# Output of a DFT surrogate for known or invented materials

ML-r2SCAN predicts that rhombohedral intermetallic Zn₄Ga₃Ag₉Sn₈ [R3̄m] has a predicted band-gap energy of 0.00 eV.
ML-r2SCAN gives monoclinic strontium zinc silicide Sr₂Zn₃Si [Cm] a predicted band-gap energy of 0.00 eV.